# Neural-network predictions for possibly hypothetical materials (not calculations)

With ML-r2SCAN, we obtain for a (111) slab of SrGa2S4 (P2_1, No. 4) an E_vac − E_VBM of 5.92 eV.

With ML-r2SCAN, we obtain for a (001) slab of Ca2Mg(CO3)3 (P2_12_12_1, No. 19) an E_vac − E_VBM of 6.57 eV.

With ML-r2SCAN, we obtain for a (100) slab of Be4ZrN4 (Pnma, No. 62) an E_vac − E_VBM of 4.95 eV.

With ML-r2SCAN+rVV10, we obtain for the (101) surface of Ba3TiGe2N6 (Pnma) an E_vac − E_VBM of 2.68 eV.

With ML-r2SCAN+rVV10, we obtain for a (0001) slab of Mg4ZnSe5 (P3m1, No. 156) an E_vac − E_VBM of 6.21 eV.

With ML-r2SCAN+rVV10, we obtain for the (001) surface of ScPO4 (I41/a) an E_vac − E_VBM of 8.06 eV.

Calculations on a (310) slab of Zn2TaN3 (Cmc2_1, No. 36) with ML-r2SCAN+rVV10 yield an E_vac − E_VBM of 5.23 eV.

Calculations on a (100) slab of Mg3CdSe4 (P-43m, No. 215) with ML-r2SCAN+rVV10 yield an E_vac − E_VBM of 6.10 eV.